Estimates from a network trained on simulations for possibly hypothetical materials (not simulated directly).

We ran ML-r2SCAN+rVV10 on non-crystalline Si0.72Mg0.28O1.272N0.298 (remark: a learned potential made the glass) and found that its Young's modulus of elasticity is 107 GPa. We ran ML-r2SCAN+rVV10 on non-crystalline Ga4Ge96 (remark: a learned potential made the glass) and found that its Young's modulus of elasticity is 79 GPa. We ran ML-r2SCAN+rVV10 on non-crystalline Ta40C38Se11H11 (density 1.854 g/cm³) (remark: a learned potential made the glass) and found that its Young's modulus of elasticity is 121 GPa. When non-crystalline Si62N8H30 (at.%, density 2.176 g/cm³) is calculated with ML-r2SCAN+rVV10 (remark: a learned potential made the glass), the Young's modulus of elasticity is 87 GPa. We ran ML-r2SCAN+rVV10 on non-crystalline (HfO2)0.798(TiO2)0.166(Lu2O3)0.036 (remark: a learned potential made the glass) and found that its Young's modulus of elasticity is 144 GPa. We ran ML-r2SCAN+rVV10 on non-crystalline (Al2O3)0.449(ZrO2)0.464(TiO2)0.087 (remark: a learned potential made the glass) and found that its Young's modulus of elasticity is 146 GPa. We ran ML-r²SCAN on a-Fe67Si8B25 (remark: a learned potential made the glass; the modulus is about 15% above a fully relaxed glass's) and found that its Young's modulus of elasticity is 193 GPa. When non-crystalline (Ta2O5)0.338(HfO2)0.535(Al2O3)0.07(ZrO2)0.056 is calculated with ML-r2SCAN+rVV10 (remark: a learned potential made the glass), the Young's modulus of elasticity is 116 GPa.